Pmmn Cu3Sn(100) on P63mc Ru7B3(0001) was studied in ML-r2SCAN+rVV10 (remark: this method failed a lab check), where its work of separation equals 3.76 J/m².

Li(110) [Im-3m] grown on Pd2Si(11-21) [P-62m] was studied in ML-r2SCAN+rVV10 (remark: this method failed a lab check), where its work of separation equals 2.22 J/m².

TiC(100) [Fm-3m] grown on Sb2S3(100) [Pnma] was studied in ML-r2SCAN+rVV10 (remark: this method failed a lab check), where its work of separation equals 0.49 J/m².

CdS(10-10) [P63mc] grown on InVO4(112) [Cmcm] was studied in ML-r2SCAN+rVV10 (remark: this method failed a lab check), where its work of separation equals 0.71 J/m².

Within ML-r2SCAN+rVV10, PtCoO2(0001) [R-3m] grown on W(100) [Im-3m], lattice match 4 (remark: this method failed a lab check) is found to have a work of separation of 6.74 J/m².

TiAl3(112) [I4/mmm] grown on TiP2S6(100) [Fdd2] was studied in ML-r2SCAN+rVV10 (remark: this method failed a lab check), where its work of separation equals 1.24 J/m².

Within ML-r2SCAN+rVV10, CdF2(111) [Fm-3m] grown on LiI(100) [Fm-3m] (remark: this method failed a lab check) is found to have a work of separation of 0.56 J/m².

Within ML-r2SCAN+rVV10, VIr3(100) [Pm-3m] grown on AgAlS2(101) [I-42d] (remark: this method failed a lab check) is found to have a work of separation of 2.45 J/m².

Within ML-r2SCAN+rVV10, KTaO3(110) [Pm-3m] grown on BaO(100) [Fm-3m] (remark: this method failed a lab check) is found to have a work of separation of 0.42 J/m².

Within ML-r2SCAN+rVV10, MoP(10-11) [P-6m2] grown on Si(100) [Fd-3m] (remark: this method failed a lab check) is found to have a work of separation of 2.85 J/m².

Within ML-r2SCAN+rVV10, P-3m1 Ta2C(10-10) on I4/mmm Bi2O2Se(112) (remark: this method failed a lab check) is found to have a work of separation of 3.48 J/m².

Pnma Pd3B(110) on P-4m2 HgCdTe2(001) [zincblende (100)] was studied in ML-r2SCAN+rVV10 (remark: this method failed a lab check), where its work of separation equals 1.44 J/m².

Within ML-r2SCAN+rVV10, MgS(100) [Fm-3m] grown on RbI(100) [Fm-3m] (remark: this method failed a lab check) is found to have a work of separation of 0.22 J/m².

TiAl3(001) [I4/mmm] grown on SrTiO3(100) [Pm-3m] was studied in ML-r2SCAN+rVV10 (remark: this method failed a lab check), where its work of separation equals 2.55 J/m².

Ag3Sn(100) [Pmmn] grown on CaWO4(101) [I41/a] was studied in ML-r2SCAN+rVV10 (remark: this method failed a lab check), where its work of separation equals 0.47 J/m².

MgGeP2(110) [I-42d] grown on ZnS(0001)A [P63mc] [4H polytype] was studied in ML-r2SCAN+rVV10 (remark: this method failed a lab check), where its work of separation equals 1.22 J/m².

Within ML-r2SCAN+rVV10, Pd7Se2(100) [P21/c] grown on K3Sb(10-10) [P63/mmc] (remark: this method failed a lab check) is found to have a work of separation of 1.31 J/m².

Within ML-r2SCAN+rVV10, F-43m GaSb(100) on I4/mmm Cs2HgO2(110), fit 3 (remark: this method failed a lab check) is found to have a work of separation of 0.64 J/m².

Fe(100) [Im-3m] grown on PtS(112) [P42/mmc], lattice match 2 was studied in ML-r2SCAN+rVV10 (remark: this method failed a lab check), where its work of separation equals 2.77 J/m².

Rh(100) [Fm-3m] grown on SrHg(100) [Pm-3m] was studied in ML-r2SCAN+rVV10 (remark: this method failed a lab check), where its work of separation equals 3.07 J/m².

Within ML-r2SCAN+rVV10, Na(100) [Im-3m] grown on Ba2SrF6(100) [Cmce] (remark: this method failed a lab check) is found to have a work of separation of 0.37 J/m².

Ba2SnO4(001) [I4/mmm] grown on SnO2(100) [P42/mnm] was studied in ML-r2SCAN+rVV10 (remark: this method failed a lab check), where its work of separation equals 0.49 J/m².

AlB2(0001) [P6/mmm] grown on Y3Al5O12(110) [Ia-3d] was studied in ML-r2SCAN+rVV10 (remark: this method failed a lab check), where its work of separation equals 1.71 J/m².

PbBrF(001) [P4/nmm] grown on ZnTe(110) [F-43m], lattice match 3 was studied in ML-r2SCAN+rVV10 (remark: this method failed a lab check), where its work of separation equals 0.18 J/m².

Within ML-r2SCAN+rVV10, P6/mmm LaZn5(0001) on Fm-3m Mg2Sn(111) (remark: this method failed a lab check) is found to have a work of separation of 1.38 J/m².

Within ML-r2SCAN+rVV10, P63/m Ba4Ta2O9(0001) on I41/amd GdVO4(100) (remark: this method failed a lab check) is found to have a work of separation of 0.60 J/m².

HfZrO4(001) [P21] [ferroelectric hafnia (100)] grown on La2O3(0001) [P-3m1] was studied in ML-r2SCAN+rVV10 (remark: this method failed a lab check), where its work of separation equals 2.16 J/m².

NaF(100) [Fm-3m] grown on MgAl2C2(10-11) [P-3m1] was studied in ML-r2SCAN+rVV10 (remark: this method failed a lab check), where its work of separation equals 0.56 J/m².

Within ML-r2SCAN+rVV10, PtCoO2(0001) [R-3m] grown on GaSb(110) [F-43m] (remark: this method failed a lab check) is found to have a work of separation of 3.66 J/m².

Within ML-r2SCAN+rVV10, ThS2(001) [Pnma] grown on Ca3BiN(110) [Pm-3m] (remark: this method failed a lab check) is found to have a work of separation of 1.35 J/m².

ScAlN2(100) [Pmc21] [wurtzite (11-20)] grown on Si2N2O(010) [Cmc21], lattice match 2 was studied in ML-r2SCAN+rVV10 (remark: this method failed a lab check), where its work of separation equals 2.99 J/m².

TiSi(210) [Pnma] grown on MgTe2O5(010) [Pbcn] was studied in ML-r2SCAN+rVV10 (remark: this method failed a lab check), where its work of separation equals 1.52 J/m².